{"formula": "P21/c Ba3As14(010) on I-42d CuInSe2(110)", "xc": "ML-r²SCAN+rVV10 with HSE06 band edges", "VBO (film − the substrate) [eV]": -0.46}
{"formula": "film of Cs2TeBr6(111) on GaP(111)B", "xc": "ML-r²SCAN+rVV10 with HSE06 band edges", "VBO (film − the substrate) [eV]": -1.69}
{"formula": "film of NiBr2(0001) on In2O3(100)", "xc": "ML-r²SCAN+rVV10 with HSE06 band edges", "VBO (film − the substrate) [eV]": -0.28}
{"formula": "film of Ca3Ti2O7(110) on AlP(110)", "xc": "ML-r²SCAN+rVV10 with HSE06 band edges", "VBO (film − the substrate) [eV]": -2.92}
{"formula": "P-3m1 SnS2(0001) on P-3m1 La2O3(0001)", "xc": "ML-r²SCAN+rVV10 with HSE06 band edges", "VBO (film − the substrate) [eV]": -0.95}
{"formula": "film of Ag2BaSnSe4(001) on GeAsSe(001)", "xc": "ML-r²SCAN+rVV10 with HSE06 band edges", "VBO (film − the substrate) [eV]": 1.37}
{"formula": "film of Bi4Ge3O12(100) on rhombohedral Al2O3(01-12)", "xc": "ML-r²SCAN+rVV10 with HSE06 band edges", "VBO (film − the substrate) [eV]": 0.69}
{"formula": "film of Cu2CdSiTe4(001) on ScNiBi(110)", "xc": "ML-r²SCAN+rVV10 with HSE06 band edges", "VBO (film − the substrate) [eV]": -0.74}
{"formula": "film of MgTiO3(01-12) on YAlO3(100), coincidence cell 2", "xc": "ML-r²SCAN+rVV10 with HSE06 band edges", "VBO (film − the substrate) [eV]": 0.25}
{"formula": "film of rhombohedral LaAlO3(0001) on trigonal Pr2O3(0001)", "xc": "ML-r²SCAN+rVV10 with HSE06 band edges", "remark": "4f levels left out", "VBO (film − the substrate) [eV]": -0.83}
{"formula": "film of BiF3(101) on CuAlS2(101)", "xc": "ML-r²SCAN+rVV10 with HSE06 band edges", "VBO (film − the substrate) [eV]": -3.73}
{"formula": "film of cubic CdSe(110) on PbO2(100) [P4_2/mnm]", "xc": "ML-r²SCAN+rVV10 with HSE06 band edges", "VBO (film − the substrate) [eV]": 1.35}
{"formula": "film of BaSe3(001) on Ca4Sb2O(001)", "xc": "ML-r²SCAN+rVV10 with HSE06 band edges", "VBO (film − the substrate) [eV]": -1.45}
{"formula": "I-42d CuBS2(103) on Fm-3m SrS(100), fit 2", "xc": "ML-r²SCAN+rVV10 with HSE06 band edges", "VBO (film − the substrate) [eV]": 0.27}
{"formula": "Fm-3m MgO(100) on Fm-3m GeTe(100), fit 2", "xc": "ML-r²SCAN+rVV10 with HSE06 band edges", "VBO (film − the substrate) [eV]": -2.01}
{"formula": "Fm-3m Ar(100) on P4/nmm BiOF(001)", "xc": "ML-r²SCAN+rVV10 with HSE06 band edges", "VBO (film − the substrate) [eV]": -3.53}